Surrogate-model predictions

- Cu(001) on O-ended PtCoO2(0001) (delafossite structure): estimated r2SCAN+rVV10 (remark: this method has passed no lab check, and failed one on pairs that react) work of separation 3.36 J/m^2
- I-43d Y2C3(110) on P63/mmc Mg(0001): estimated r2SCAN+rVV10 work of separation 1.34 J/m^2
- Pr(0001) with a Co₂B(101) overlayer: estimated r2SCAN+rVV10 work of separation 3.42 J/m^2
- P6/mmm ThNi2(10-10) on Fm-3m Rh2P(111): estimated r2SCAN+rVV10 work of separation 3.4 J/m^2
- I4/mcm Nb5Si3(101) on Pm-3m NdZn(110): estimated r2SCAN+rVV10 work of separation 2.86 J/m^2
- Pnnm In4Se3(100) on Pm-3m KMgF3(100): estimated r2SCAN+rVV10 work of separation 0.39 J/m^2
- hexagonal MoS₂(0001) with an YbPd(110) overlayer: estimated r2SCAN+rVV10 (remark: this method failed a lab check: work of separation) work of separation 1.31 J/m^2
- Ag₂BaSnS₄(001) with a Zr₅Te₆(11-20) overlayer: estimated r2SCAN+rVV10 (remark: this method failed a lab check: work of separation) work of separation 1.67 J/m^2
- ScGe(010) with a CoSi₂(110) overlayer: estimated r2SCAN+rVV10 work of separation 2.42 J/m^2
- Fe₂B(101) with a Li(100) overlayer: estimated r2SCAN+rVV10 work of separation 2.42 J/m^2
- SrHBr(001) with an AgScO₂(0001) overlayer: estimated r2SCAN+rVV10 work of separation 0.47 J/m^2
- cubic SrZrO₃(100) with a ZrRu(100) overlayer: estimated r2SCAN+rVV10 (remark: this method failed a lab check: work of separation) work of separation 2.04 J/m^2
- La₂O₂Te(101) with a Re(0001) overlayer: estimated r2SCAN+rVV10 (remark: this method failed a lab check: work of separation) work of separation 0.81 J/m^2
- PrPt₂(111) with a monoclinic MoO₂(100) overlayer: estimated r2SCAN+rVV10 work of separation 2.67 J/m^2
- RbLaO₂(0001) with a MoSi₂(001) overlayer: estimated r2SCAN+rVV10 (remark: this method failed a lab check: work of separation) work of separation 0.35 J/m^2
- LiCoO₂(10-14) with a CaS(100) overlayer: estimated r2SCAN+rVV10 work of separation 0.64 J/m^2